Machine-learning estimates, not calculations

interface between Sb(0001) and YVO₄(110) (zircon type) / surrogate r2SCAN+rVV10 (remark: this method failed a lab check: a work of adhesion's change between two substrates) / work of separation 0.28 J/m²
rhombohedral NiS(112̄0)/orthorhombic YSi(001) / surrogate r2SCAN+rVV10 / work of separation 2.44 J/m²
C2/c Nb2O5(001) on P63/mmc MnTe(10-12) / surrogate r2SCAN+rVV10 / work of separation 0.62 J/m²
P63/mmc Mo2GaC(0001) on Fm-3m PtIn2(111) / surrogate r2SCAN+rVV10 / work of separation 2.99 J/m²
hexagonal Ho(0001)/tetragonal LaOF(101) / surrogate r2SCAN+rVV10 (remark: this method failed a lab check: work of separation) / work of separation 1.24 J/m²
cubic Cu₁₅Si₄(110)/hexagonal ZrTe(101̄0) / surrogate r2SCAN+rVV10 / work of separation 1.2 J/m²
TiSi₂(001) [Fddd]/cubic TiTc(100) / surrogate r2SCAN+rVV10 / work of separation 5.16 J/m²
cubic ThP(100)/cubic K₂SiF₆(111) / surrogate r2SCAN+rVV10 (remark: this method failed a lab check: work of separation) / work of separation 0.31 J/m²
P6422 TaSi2(0001) on Pnma Co2Si(101) / surrogate r2SCAN+rVV10 / work of separation 4.82 J/m²
tetragonal YSi₂(001)/orthorhombic NiB(010) / surrogate r2SCAN+rVV10 / work of separation 2.49 J/m²
hexagonal Zr₅Al₃C(0001)/hexagonal YGa₂(0001) / surrogate r2SCAN+rVV10 / work of separation 2.73 J/m²
hexagonal LaCu₂(101̄0)/tetragonal TiH₂(101) / surrogate r2SCAN+rVV10 / work of separation 1.82 J/m²
hexagonal AlN(101̄0)/trigonal Sm₂O₂Se(011̄1) / surrogate r2SCAN+rVV10 / work of separation 1.43 J/m²
orthorhombic YGe(010)/orthorhombic Sb₂S₃(100) / surrogate r2SCAN+rVV10 (remark: this method failed a lab check: work of separation) / work of separation 1.4 J/m²
P63/mcm Sc5Ge3(10-11) on P63/mcm Zr5Al3C(10-11) / surrogate r2SCAN+rVV10 / work of separation 3.26 J/m²
tetragonal PtS(001)/cubic SnTe(100) / surrogate r2SCAN+rVV10 / work of separation 0.39 J/m²
AgMg(110) on NaTaO3(010) (orthorhombic perovskite structure) / surrogate r2SCAN+rVV10 (remark: this method failed a lab check: a work of adhesion's change between two substrates) / work of separation 0.73 J/m²
tetragonal Mo₂N(100)/tetragonal CuAu(110) / surrogate r2SCAN+rVV10 / work of separation 2.88 J/m²
tetragonal IrO₂(110)/cubic Mo₃Al₂C(100) / surrogate r2SCAN+rVV10 / work of separation 4.03 J/m²
cubic PbSe(100)/hexagonal CdS(112̄0) / surrogate r2SCAN+rVV10 / work of separation 0.41 J/m²
Fm-3m ZrB12(100) on Pnma NiGe(001) / surrogate r2SCAN+rVV10 / work of separation 2.73 J/m²
I-42d AgInSe2(110) on I-42d AgAlTe2(110) / surrogate r2SCAN+rVV10 / work of separation 0.88 J/m²
cubic LuRh₂(110)/hexagonal Ti₅Si₃(101̄0) / surrogate r2SCAN+rVV10 / work of separation 5.47 J/m²
interface between AgMg(110) and Ti-terminated Ti₂SnC(0001) (211 MAX type) / surrogate r2SCAN+rVV10 (remark: this method has passed no lab check, and failed one on pairs that react) / work of separation 2.95 J/m²
Pmmn Ag3Sn(021) on P63mc AlN(10-10) / surrogate r2SCAN+rVV10 (remark: this method failed a lab check: work of separation) / work of separation 1.67 J/m²
hexagonal NbSi₂(0001)/hexagonal MoTe₂(0001) / surrogate r2SCAN+rVV10 (remark: this method failed a lab check: work of separation) / work of separation 0.87 J/m²
P-6m2 WC(10-10) on R-3m PdCoO2(0001) / surrogate r2SCAN+rVV10 / work of separation 5.14 J/m²
rhombohedral Ni₃C(011̄2)/trigonal Ti₃O(0001) / surrogate r2SCAN+rVV10 / work of separation 5.28 J/m²
tetragonal Ta₂Si(112)/hexagonal WC(112̄0) / surrogate r2SCAN+rVV10 / work of separation 5.56 J/m²
orthorhombic Nb₃B₄(101)/rhombohedral YOF(0001) / surrogate r2SCAN+rVV10 (remark: this method failed a lab check: work of separation) / work of separation 0.99 J/m²
I41/amd LuVO4(100) on I41/a HfGeO4(103) / surrogate r2SCAN+rVV10 / work of separation 1.12 J/m²
cubic ScAs(100)/tetragonal ZnSiAs₂(100) / surrogate r2SCAN+rVV10 (remark: this method failed a lab check: work of separation) / work of separation 0.56 J/m²